Machine-learning estimates, not calculations

{"compound": "wurtzite ZnO", "space_group": "P63mc", "system": "nearest-neighbour pair of Zr substituting for Zn and one In atom in place of a host Zn atom", "method": "ML-predicted HSE06", "binding energy (attraction positive) for In_Zn(+1) + Zr_Zn(+2) → In_Zn–Zr_Zn(+3) [eV]": -0.88}
{"compound": "wurtzite AlN", "system": "one Zn atom in place of a host Al atom directly beside Zn substituting for Al", "method": "ML-estimated HSE06", "binding energy, neutral complex from neutral partners [eV]": 0.17}